{"compound": "GeIn2Se4", "space_group": "Fddd, orthorhombic", "method": "ML-r2SCAN+rVV10", "energy of formation [eV per atom]": -0.48}
{"compound": "Ba4SrAu2O8", "space_group": "Cmcm, orthorhombic", "method": "ML-r2SCAN", "energy of formation [eV per atom]": -2.14}
{"compound": "CaMn7Fe11Ni2", "space_group": "I222", "method": "ML-r2SCAN", "energy of formation [eV per atom]": 0.09}
{"compound": "Y4AgTe3", "space_group": "Cmmm, orthorhombic", "method": "ML-r2SCAN+rVV10", "energy of formation [eV per atom]": -1.23}